NaLiBaMgP2 (space group Pmc21), P vacancy
functional: ML-hybrid DFT (HSE06)
remark: further charges may be stable
trap level E_t − E_v (+/0): 1.6 eV

ordered CdTe0.5S0.5 (space group P3m1), Te on the Cd site
functional: ML-DD-RSH-CAM
remark: further charges may be stable
trap level E_t − E_v (+/0): 0.6 eV

YSc2N3 (space group P-3m1), Zr on Sc's site
functional: ML-hybrid DFT (HSE06)
remark: further charges may be stable
trap level E_t − E_v (+/0): 0.9 eV

ordered CdSe0.25S0.75 (space group Pmn21), Se vacancy
functional: ML-hybrid DFT (HSE06)
remark: further charges may be stable
trap level E_t − E_v (+/0): 1.3 eV

CaS (space group Pnma), S vacancy
functional: ML-r2SCAN+rVV10 with HSE06 band edges
remark: further charges may be stable
trap level E_t − E_v (+/0): 2.6 eV

ScSe2 (space group C2/m), F on the Se site
functional: ML-hybrid DFT (HSE06)
remark: further charges may be stable
trap level E_t − E_v (+/0): 0.8 eV

Ba2Ge2Bi (space group P21/c), Bi on the Ge site
functional: ML-DD-RSH-CAM
remark: further charges may be stable
trap level E_t − E_v (+/0): 0.4 eV

MgSiN2 (space group P21/c), interstitial N
functional: ML-r2SCAN with HSE06 band edges
remark: further charges may be stable
trap level E_t − E_v (+/0): 1.1 eV

KZrS2F (space group P21/m), F vacancy
functional: ML-DD-RSH-CAM
remark: further charges may be stable
trap level E_t − E_v (+/0): 3.2 eV

Cs2PdCl6 (space group Fm-3m), native Pd interstitial
functional: ML-r2SCAN+rVV10 with HSE06 band edges
remark: further charges may be stable
trap level E_t − E_v (+/0): 1.6 eV

Mg2Zn3Te5 (space group I-4m2), Al on Mg's site
functional: ML-r2SCAN+rVV10 with HSE06 band edges
remark: further charges may be stable
trap level E_t − E_v (+/0): 2.4 eV

Fe6TeO12 (space group R-3), Fe vacancy
functional: ML-r2SCAN with HSE06 band edges
remark: further charges may be stable
trap level E_t − E_v (+/0): 1.1 eV

NaCrP2S7 (space group C2), S vacancy
functional: ML-DD-RSH-CAM
remark: further charges may be stable
trap level E_t − E_v (+/0): 1.1 eV

CaGaO(BO3) (space group Ccc2), Al on the B site
functional: ML-hybrid DFT (HSE06)
remark: further charges may be stable
trap level E_t − E_v (+/0): 1.1 eV

La3Mo4O16F (space group P-1), Zr on the La site
functional: ML-hybrid DFT (HSE06)
remark: further charges may be stable
trap level E_t − E_v (+/0): 4.1 eV

Sr10Ta2Nb3In5O30 (space group I4/mmm), Nb on the In site
functional: ML-r2SCAN with HSE06 band edges
remark: further charges may be stable
trap level E_t − E_v (+/0): 4.0 eV

SrHfPo3 (space group Pnma), native Hf interstitial
functional: ML-r2SCAN with HSE06 band edges
remark: further charges may be stable
trap level E_t − E_v (+/0): 0.5 eV

CaGeO3 (space group Pnma), F on the O site
functional: ML-hybrid DFT (HSE06)
remark: further charges may be stable
trap level E_t − E_v (+/0): 3.9 eV

NaBO3AsH3 (space group P63), F on the O site
functional: ML-r2SCAN with HSE06 band edges
remark: further charges may be stable
trap level E_t − E_v (+/0): 3.5 eV

CuCdGaS3 (space group Cm), In on the Cd site
functional: ML-r2SCAN with HSE06 band edges
remark: further charges may be stable
trap level E_t − E_v (+/0): 1.4 eV

MnRhZr2Te2 (space group P-4m2), Ir on the Zr site
functional: ML-hybrid DFT (HSE06)
remark: further charges may be stable
trap level E_t − E_v (+/0): 0.4 eV

ordered In0.875Ga0.125P (space group F-43m), Si on the Ga site
functional: ML-r2SCAN+rVV10 with HSE06 band edges
remark: further charges may be stable
trap level E_t − E_v (+/0): 1.4 eV

Ga9Sb7Se9 (space group P3m1), S on the Sb site
functional: ML-hybrid DFT (HSE06)
remark: further charges may be stable
trap level E_t − E_v (+/0): 0.8 eV

wurtz-stannite Cu2CdSiSe4, Sm on the Cd site
functional: ML-hybrid DFT (HSE06)
remark: further charges may be stable; 4f levels left out
trap level E_t − E_v (+/0): 1.6 eV